In place of calculations or measurements, all entries below give a machine-learned model's estimate of what the named method would yield. Some random noise has been added.

Estimated DFT-r2SCAN predicts the interfacial dopant segregation energy for Se at a site normally held by Si located at the silicon (100)/magnesium (hcp) boundary (remark: an idealized interface) to be -2.75 eV.
Estimated DFT-r2SCAN | Si on the Ge sublattice at the junction of zirconium monosilicide and germanium (100) (remark: an idealized interface) | best-site segregation energy | about 0.2 eV
Based on estimated DFT-r2SCAN, the solute segregation energy (energy with the dopant at its preferred interface site less that with it in the semiconductor) for palladium on silicon (100) with one Ag atom in an interstitial position at the interface (remark: an idealized interface) is estimated at about -2.29 eV.
For B on the Si sublattice where V3Ir meets silicon (100) (remark: an idealized interface), the segregation energy (dopant energy at the best interface site minus that inside the semiconductor) at the estimated DFT-r2SCAN level of theory is -0.3 eV.
For reference, the estimated DFT-r2SCAN minimum segregation energy (interface minus semiconductor interior, at the most favourable site) for the Zr interstitial at the interface between triiron silicide and SiGe (110) (remark: an idealized interface) is about -2.59 eV.
The bulk-to-interface segregation energy for interstitial Li at the interface that silicon (100) forms with a-TiO2 (remark: an idealized interface; a learned potential made the glass), according to estimated DFT-r2SCAN, is -1.9 eV.
Based on estimated DFT-r2SCAN, the segregation energy per dopant atom for an interstitial Nb atom sitting between the cadmium film and the silicon (100) surface (remark: an idealized interface) is estimated at -0.39 eV.
Our estimated DFT-r2SCAN estimate of the interface segregation energy for the PdSn4/silicon (110) heterointerface hosting S on the Si sublattice (remark: an idealized interface) is about -2.4 eV.
For the interface segregation energy (lowest-energy interface site minus semiconductor bulk site) for the Zn_i defect sitting between the rhodium silicide film and the silicon (100) surface (remark: an idealized interface), the estimated DFT-r2SCAN value is about -2.1 eV.
